Calculated results with some random noise added

approximate HSE gives migration of the Hf interstitial in zinc-blende BAs (+2 charge state) an energy barrier for three-dimensional migration of 2.19 eV.

approximate r²SCAN gives migration of the $\mathrm{N_{O}}$–$\mathrm{V_{O}}$ pair in α-quartz GeO$_{2}$ (+1 charge state) (remark: r2SCAN's barrier changed by -0.34 eV from the smaller supercell to the larger, so it may not be converged in the cell's size; In r2SCAN a form with the empty site further from the guest, or the host further rearranged, lies up to 1.4 eV below the lowest compact form; The r2SCAN search in 243 sites also met a path whose top is at only about 2.0 eV) an energy barrier for three-dimensional migration of 2.74 eV.

approximate r²SCAN gives Cu migration by the interstitial mechanism in HfO2 in Pca21 (polar orthorhombic, charge +1) a migration energy barrier along the [0 0 1] direction of 1.41 eV.

approximate HSE gives migration of the Ta interstitial in orthorhombic YF$_{3}$ (+5 charge state) (remark: The lowest form's or the saddle's largest moves, in the smaller cell and then in HSE06, add up to over 0.8 Å, so HSE06's value is less sure) a migration energy barrier along the [0 1 0] direction of 2.01 eV.

approximate HSE predicts that Sn migration by the vacancy mechanism in GaP in F-43m (zinc-blende, on Ga's site, paired with a vacancy of Ga, charge -2) has an energy barrier for three-dimensional migration of 2.34 eV.

approximate HSE predicts that migration of the Br interstitial in diamond-cubic Ge (+1 charge state) has an energy barrier for three-dimensional migration of 1.68 eV.

approximate r²SCAN gives migration of the $\mathrm{As_{Te}}$–$\mathrm{V_{Te}}$ pair in zinc-blende CdTe (+1 charge state) an energy barrier for three-dimensional migration of 1.64 eV.

approximate HSE predicts that migration of the Zr interstitial in zinc-blende ZnSe (+2 charge state, unpaired electrons: 2) (remark: The search reached its limit of time before it had tried every likely hop, so a lower path is likelier than usual; If the spin changes on the way, to 0 unpaired electrons, the barrier in r2SCAN could be as low as 0.74 eV; If the spin changes on the way, to 0 unpaired electrons, the barrier in HSE06 could be as low as 0.90 eV) has an energy barrier for three-dimensional migration of 2.15 eV.

approximate r²SCAN predicts that migration of the $\mathrm{N_{Si}}$–$\mathrm{V_{Si}}$ pair in 4H-SiC (-2 charge state, unpaired electrons: 1) has a migration energy in the (0 0 1) plane of 5.77 eV.

approximate r²SCAN predicts that migration of the K interstitial in zinc-blende InP (+1 charge state) has an energy barrier for three-dimensional migration of 1.01 eV.

approximate r²SCAN predicts that migration of the Au interstitial in zircon-type ZrSiO$_{4}$ (+1 charge state) has a migration energy barrier along the [0 0 1] direction of 0.38 eV.

approximate r²SCAN gives migration of the $\mathrm{Al_{Ru}}$–$\mathrm{V_{Ru}}$ pair in hcp Ru an energy barrier for three-dimensional migration of 2.47 eV.

approximate r²SCAN predicts that migration of the Cl interstitial in β-Ga$_{2}$O$_{3}$ (+1 charge state) has a migration energy barrier along the [0 1 0] direction of 0.19 eV.

approximate r²SCAN gives N migration by the vacancy mechanism in ZnO in P63mc (wurtzite, on O's site, paired with a vacancy of O, charge +1) a migration energy in the (0 0 1) plane of 1.65 eV.

approximate r²SCAN predicts that migration of the Cu interstitial in fluorite-type CaF$_{2}$ (+2 charge state, unpaired electrons: 1) has an energy barrier for three-dimensional migration of 2.12 eV.

approximate r²SCAN predicts that C migration by the interstitial mechanism in TiSi2 in Fddd (C54) has a migration energy barrier along the [1 0 0] direction of 1.33 eV.